Neural-network predictions for real and hypothetical materials

With ML-r2SCAN+rVV10 with HSE06 band edges, we obtain for a Pb2OClF (010)/monoclinic Al2O3 (100) stack a band offset VBM(Pb2OClF) − VBM(Al2O3) of 0.37 eV. With ML-DFT-HSE06, we obtain for LiVO(PO4) [Pnma] a predicted energy gap of 3.48 eV. With ML-DFT-r2SCAN, we obtain for tetragonal Sr2PdPt4Sb3 [No. 115] a ħω_p of 4.01 eV. With ML-DFT-r2SCAN, we obtain for amorphous Si42Sc30La28 oxynitride with 27% N (remark: a learned potential made the glass) a ΔE_form of -2.85 eV/atom. With ML-DFT-r2SCAN, we obtain for MoAl on top of a-ZrO2 (remark: a learned potential made the glass) a work of adhesion W_ad for rigid separation of 2.25 J/m2. Calculations on the (100) surface of Fe2LaB [Pnma] with ML-DFT-r2SCAN yield a WF of 2.69 eV. Calculations on tetragonal Ca4PdAg3 [No. 123] with ML-DFT-r2SCAN yield a compression modulus of 44.3 GPa. Calculations on CrW on top of a-SiO2 with ML-DFT-r2SCAN (remark: a learned potential made the glass; this method failed a lab check) yield an eWF of 4.13 eV. Calculations on Zr2VIr2 [Immm] with ML-DFT-r2SCAN yield a ħω_p of 3.70 eV. With ML-DFT-r2SCAN, we obtain for the orthorhombic Ca6AuIn5 (100) surface [No. 65] a WF of 3.23 eV. Calculations on the InAsP (P content 93.75%)/AlGaSb (Al content 37.5%) heterojunction (substrate: GaAs0.357Sb0.643(001)) with ML-HSE06 with spin–orbit coupling (remark: this method failed a lab check) yield a band offset CBM(Al0.375Ga0.625Sb) − CBM(InAs0.0625P0.9375) of 0.72 eV. With ML-r2SCAN with HSE06's shift, we obtain for a-Ti29As42S29 (remark: a learned potential made the glass; this method failed a lab check) a predicted optical gap E_opt from Tauc extrapolation of 1.71 eV.